| Compound | Space group | System | Method | Remark | Result |
|---|---|---|---|---|---|
| hexagonal ScTi5Ga3 | No. 193 | - | ML-r2SCAN | - | rigidity modulus 73 GPa |
| crystalline Ru3Ir on amorphous HfO2 with 2 O/nm² between them | - | - | ML-r2SCAN | a learned potential made the glass; this method failed a lab check | effective work function 4.92 eV |
| tetragonal Ba3V2Ga6S3O24 | No. 88 | - | ML-r²SCANh | - | static relative permittivity 11.3 |
| amorphous Sn24Ge17Te59 | - | - | ML-r²SCAN+rVV10 | a learned potential made the glass | formation energy per atom -0.03 eV atom⁻¹ |
| rhombohedral Ti4C3N | No. 166 | (01-18) facet | ML-BEEF-vdW, on RPBE's structures | - | S adsorption energy (BEEF-vdW) -1.10 eV |
| monoclinic InGaTe3 | No. 14 | - | ML-r²SCAN+rVV10 | - | hole effective mass m_p* 0.77 mₑ |
| ScFe2 on 3C-SiC(110) | - | - | ML-r²SCAN with HSE06 band edges | this method failed a lab check | n-type Schottky barrier 0.45 eV |
| cubic LaAlO3(110)/rhombohedral NaNO3(10-11) interface | - | - | ML-r²SCAN+rVV10 with HSE06 band edges | - | valence band lineup (LaAlO3 measured from NaNO3) 1.62 eV |
| orthorhombic Ba2GeSiN4 | No. 31 | - | ML-r2SCAN | - | isotope-pure κ_ph at T = 300 K, averaged over directions (BTE, r2SCAN) 4.3 W/m·K |
| CdTe | F-43m | Li on Cd's site | ML-r²SCAN+rVV10 with HSE06 band edges | further charges may be stable | acceptor ionization energy (-1/0) 0.06 eV |
| orthorhombic HoNiAl | No. 62 | (210) facet | ML-r2SCAN | - | E_surf 1.46 J m-2 |
| monoclinic RbBSe3 | No. 14 | nitrogen substituting for selenium | ML-HSE06 | further charges may be stable | acceptor ionization energy (-1/0) 0.86 eV |
| monoclinic Ca2HfZrSe2S4 | No. 14 | - | ML-r²SCANh | - | ε_∞ 7.12 |
| orthorhombic SrSn(010) contact on trigonal Ge2As2Te5(0001) | - | - | ML-r²SCAN+rVV10 with HSE06 band edges | this method failed a lab check | n-type Schottky barrier -0.16 eV |
| In0.75Al0.25As0.3125P0.125Sb0.5625/Hg0.3125Mg0.6875S0.125Te0.875 on CdTe(001) | - | - | ML-HSE06 + spin-orbit coupling | this method failed a lab check | valence band lineup (In0.75Al0.25As0.3125P0.125Sb0.5625 measured from Hg0.3125Mg0.6875S0.125Te0.875) 0.74 eV |
| amorphous La51C49 oxide | - | - | ML-r2SCAN | a learned potential made the glass | static dielectric constant 15.8 |
| monoclinic AgZnInSe3 | No. 8 | strontium substituting for silver | ML-HSE06 | further charges may be stable | (0/+1) level relative to the valence band maximum 0.93 eV |
| trigonal Zr2Ti10Zn2Pt3Rh3 | No. 164 | - | ML-r2SCAN | - | estimated energy gap 0.00 eV |
| Zr3Ni9Mo2O21 | P4mm | - | ML-r²SCAN+U | - | hole effective mass m_p* 3.02 mₑ |
| Sm4NbN5 | C2/m | (101) surface | ML-r2SCAN | - | E_vac − E_F 1.80 eV |
| rhombohedral BaPbZr2(BO3)4 | No. 155 | - | ML-r2SCAN | - | isotope-pure κ_ph at T = 300 K, averaged over directions (BTE, r2SCAN) 1.66 W/m·K |
| film of Zr3Si2 on GaN(000-1) | - | - | ML-r2SCAN | - | areal energy density of the interface 0.02 J m-2 |
| In0.125Ga0.875As/In0.5Al0.3125Ga0.1875P interface on GaAs(110) | - | - | ML-HSE06 + spin-orbit coupling | this method failed a lab check | conduction band lineup (In0.5Al0.3125Ga0.1875P measured from In0.125Ga0.875As) 0.36 eV |
| Bi(0001) on top of LiGaO2(100) | - | - | ML-r²SCAN+rVV10 with HSE06 band edges | - | n-type Schottky barrier 1.79 eV |